A machine-learned model estimated all of the following values to approximate the stated functional; they are not calculations or measurements. Some random noise has been added.

For W(110)/B-terminated CuAl2-structured Mo2B(001) with 1.3e15 atoms/cm² of S between film and substrate (remark: this method has passed no lab check, and failed one on pairs that react), the work of separation (relaxed separated slabs minus the joined interface, per unit area, with the impurity on its preferred side) expected from estimated r2SCAN+rVV10 is about 2.1 J m-2.
According to estimated HSE06, the E_bind (neutral pair from neutral constituents, energy released on pairing) for a Ta–Ga defect pair (Ta_i–Ga_Si) in zinc-blende Si0.5Ge0.5 (atomically ordered alloy) equals 1.4 eV.
The estimated r2SCAN result for the segregation energy (negative when the best interface site is more stable than a site inside the semiconductor) of P occupying one Si site placed at the FeCo2Si-on-Si(110) interface (remark: an idealized interface) is about -0.9 eV.
With estimated r2SCAN, the relaxed separation work for the Cu(111)/lithium niobate-structured LiTaO3(10-10) boundary decorated with 2.8 S atoms per square nanometre (remark: not checked against measurements) is 0.4 J m-2.
